Surrogate-model predictions

## Fm-3m Co2FeGa(111) on Fm-3m Pd(111)
ML-predicted r2SCAN+rVV10 results
ideal work of separation: 4.23 J/m^2

## hexagonal Cr2AlC (10-10)/cubic LaS (100)
ML-predicted r2SCAN+rVV10 results
ideal work of separation: 1.11 J/m^2

## hexagonal Ru (10-10)/cubic LaPt2 (100)
ML-predicted r2SCAN+rVV10 results
ideal work of separation: 3.76 J/m^2

## Pm-3m LuMg(110) on R-3 MgTiO3(01-12)
ML-predicted r2SCAN+rVV10 results
remark: this method failed a lab check: work of separation
ideal work of separation: 2.19 J/m^2